About these data: all values are estimated by a machine-learned model of the named method and are neither calculated nor measured. Some random noise has been added.

The value we adopt for the estimated HSE pair binding energy (energy of the isolated neutral defects minus that of the neutral pair) of Ru on the Mo sublattice and an extra Zn atom on the monolayer side by side in ML MoS₂ is 1.6 eV.
The predicted association energy (neutral defects, energy cost of separating the pair) for a vacancy–Ga defect pair (V_Be–Ga_Be) in bromellite (beryllium monoxide), using estimated HSE, is about 6.9 eV.
We report the estimated HSE complex binding energy (neutral defects, energy released on pairing) for a Mn_{Si}-Be_{Ge} pair in zinc-blende Si0.5Ge0.5 (ordered arrangement of the alloy atoms) as about 0.8 eV.
Turning to Pt at an interstitial site located at the SiGe(110)/NiSi boundary (remark: an idealized interface), the estimated r²SCAN segregation energy amounts to about -2.64 eV.
The table lists the estimated r2SCAN+rVV10 work of separation (relaxed, with the impurity staying on whichever surface gives the lower energy) for a film of Pd(111) on monoclinic tungsten trioxide-structured WO₃(010) with 4.5e14 O atoms per square centimetre at the interface (remark: this method failed a lab check: a work of adhesion's change between two substrates) as 0.5 J/m².
Estimated r²SCAN puts the segregation energy per dopant atom for a substitutional Zn atom at the plane of contact between YTe (relaxed from COD 9008769) and Si(111) (remark: an idealized interface) at about -1.56 eV.
The table lists the estimated HSE Eb for neutral defects (positive means attraction) for a defect pair of a Ti interstitial and C in an interstitial position in rutile (titanium dioxide) as 0.4 eV.
The value we adopt for the estimated r²SCAN relaxed work of separation of Mg(0001) on W-ended CuAl2-structured W₂B(001) with 0.75 ML of H between them (remark: not checked against measurements) is about 1.87 J/m².
The minimum segregation energy (interface minus semiconductor interior, at the most favourable site) for a substitutional Ga atom placed at the Ni₄B₃-on-Si(001) interface (remark: an idealized interface), according to estimated r²SCAN, is about -0.6 eV.
Turning to boron incorporated on the nitrogen sublattice adjacent to an interstitial cobalt atom (B_N–Co_i) in Si2N2O (Cmc21), the estimated HSE binding energy (positive if they attract) (between neutral defects) amounts to about 4.7 eV.
Note that the estimated r²SCAN relaxed work of adhesion for the W(110)/Ta-ended TaN(0001) (tungsten carbide type) junction incorporating 4.1e14 atoms/cm² of Zr (remark: not checked against measurements) is about 2.93 J/m².
